K3Np2O7 (P-1), at 300 K | ML-r²SCAN+U | kL (no isotope scattering): 2.24 W/m-K